{"formula": "film of Sb(0001) on TaSi₂(0001)", "xc": "ML-r²SCAN+rVV10", "interlayer distance at the interface [Å]": 2.43}
{"formula": "RhTi₄Si", "sg": "P4/mmm, No. 123", "xc": "ML-DFT (r2SCAN)", "bulk modulus [GPa]": 156}
{"formula": "ZnPtSr₂Ge₂", "sg": "P6̄m2, No. 187", "xc": "ML-DFT (r2SCAN)", "C33 [GPa]": 79}
{"formula": "Mg₂Au₂Pd₂SrMn", "sg": "P4̄m2, No. 115", "xc": "ML-DFT (r2SCAN)", "bare conduction-electron plasma energy Ep [eV]": 4.79}